Calculated results with some random noise added

crystal & space group & system & method & remark & result \\
\hline
HfO2 & Pca21 & H at an interstitial site in the first coordination shell of a single F atom replacing O & approximate HSE06 & - & +2/0 thermodynamic level (from VBM) 3.96 eV \\
zinc-blende GaAs & F-43m & 1NN complex of Ga substituting for As with O occupying one As site & approximate HSE06 & at or just beyond a band edge in HSE06 & transition level above valence band (+2/+1) 0.19 eV \\
4H-SiC & - & P occupying one C site next to the Cl-on-C substitution & approximate HSE06 & Cl_C–P_C(+4) may not be converged & ε(+4/+3) above the valence band maximum 1.25 eV \\
bromellite (BeO) & - & complex of Li at a Be site and a V_O vacancy & approximate HSE06 & Li_Be–v_O(-3) is lower with its parts further apart; some electrons of Li_Be–v_O(-4) may be the host's own; Li_Be–v_O(-4) has rearranged away from the named sites; Li_Be–v_O(-4) may not be converged & ε(-3/-4) above the valence band maximum 9.34 eV \\
β-Ga2O3 & - & nearest-neighbor pair of an O_i interstitial and aluminum on the gallium site & approximate HSE06 & - & ε(+1/0) above the valence band maximum 1.14 eV \\
wurtzite AlN & - & Si_Al substitutional defect in the first coordination shell of an interstitial N atom & approximate HSE06 & the host may rearrange around Si_Al–N_i(-2) & transition level above valence band (0/-2) 4.78 eV \\
crystalline InGaZnO4, with Ga and Zn ordered in rows & - & Ga monovacancy immediately neighbouring Mg on the Zn sublattice & approximate HSE06 & the host may rearrange around Mg_Zn–v_Ga(0) & 0/-3 level relative to the VBM 1.65 eV \\
molybdenite (MoS2) & P63/mmc & P at a site normally held by S next to Nb occupying one Mo site & approximate HSE06 & - & transition level above valence band (-1/-2) 0.66 eV \\
alpha-quartz SiO2 & P3221 & zirconium in place of one silicon atom & approximate HSE06 & - & E(0/-1) − E_VBM 7.79 eV \\
beta-Si3N4 & P63/m & V_Si defect and O at an interstitial site side by side & approximate HSE06 & v_Si–O_i(-2) can rearrange into a lower defect; v_Si–O_i can rearrange into a lower defect & ε(-2/-3) above the valence band maximum 3.08 eV \\
Hf0.5Zr0.5O2 in hafnia's polar orthorhombic form, with Hf and Zr in alternate (001) planes & - & C substituting for O paired with Ta in place of one Hf atom & approximate HSE06 & some electrons of C_O–Ta_Hf(-5) may be the host's own & (-3/-5) level measured from the valence band maximum 5.76 eV \\
alpha-Al2O3 & R-3c & C on Al's site next to Ti on Al's site & approximate HSE06 & C_Al–Ti_Al(-3) has rearranged away from the named sites; C_Al–Ti_Al(-4) has rearranged away from the named sites; the host may rearrange around C_Al–Ti_Al(-4) & transition level above valence band (-3/-4) 6.46 eV \\
monoclinic ZrO2 & P21/c & interstitial O paired with interstitial O & approximate HSE06 & O_i–O_i(0) is lower with its parts further apart & 0/-2 level relative to the VBM 2.63 eV \\
hafnon, HfSiO4 & - & nearest-neighbor pair of substitutional B on the Si sublattice and an Al atom occupying a Si site & approximate HSE06 & Al_Si–B_Si can rearrange into a lower defect & (-1/-2) level measured from the valence band maximum 1.29 eV \\
bixbyite In2O3 & Ia-3 & Zn on In's site next to Zn on In's site & approximate HSE06 & - & transition level above valence band (0/-2) 1.71 eV \\
B4 ZnO & - & S substituting for O as a nearest neighbour of a single N atom replacing O & approximate HSE06 & N_O–S_O can rearrange into a lower defect & E(+1/0) − E_VBM 0.8 eV \\
quartz-type GeO2 & - & 1NN complex of a vacant O site with F at a site normally held by O & approximate HSE06 & - & transition level above valence band (+1/-1) 4.7 eV \\
zinc-blende InP & - & V_P vacancy & approximate HSE06 & - & +3/+1 thermodynamic level (from VBM) 1.14 eV \\
zinc-blende ZnTe & - & Cl substituting for Te immediately neighbouring the V_Te defect & approximate HSE06 & the host may rearrange around Cl_Te–v_Te(+1); the host may rearrange around Cl_Te–v_Te(-1) & +1/-1 thermodynamic level (from VBM) 1.36 eV \\
CuAu-I ordered InGaAs2 & - & Si replacing a Ga atom next to a missing As atom, an ordered alloy & approximate HSE06 & - & +1/0 level relative to the VBM 0.08 eV \\
orthorhombic Si2N2O & - & boron atom occupying a silicon site & approximate HSE06 & - & transition level for +1/0 relative to the VBM 0.37 eV \\
rhombohedral perovskite LaAlO3 & - & Hf on Al's site next to a vacancy of Al & approximate HSE06 & the host may rearrange around Hf_Al–v_Al(+2); the host may rearrange around Hf_Al–v_Al(+1) & transition level above valence band (+2/+1) 0.84 eV \\
wurtzite GaN & - & single Li atom replacing Ga with substitutional Mg on the Ga site as its nearest neighbour & approximate HSE06 & the host may rearrange around Li_Ga–Mg_Ga(+1); the host may rearrange around Li_Ga–Mg_Ga(0) & energy of the +1/0 transition above the valence band top 0.76 eV \\
cubic diamond (C) & - & P on C's site next to Si on C's site & approximate HSE06 & - & +1/-1 level relative to the VBM 4.86 eV \\
zinc-blende CdTe & F-43m & Na on Cd's site next to P on Te's site & approximate HSE06 & the host may rearrange around Na_Cd–P_Te(0); a lower state of Na_Cd–P_Te(0) may be missing & ε(0/-1) above the valence band maximum 0.42 eV \\
ZrSiO4 & I41/amd & 1NN complex of a vacancy on the O sublattice with the V_Zr defect & approximate HSE06 & the host may rearrange around v_O–v_Zr(+2); v_O–v_Zr(+2) may not be converged & energy of the +2/0 transition above the valence band top 1.22 eV \\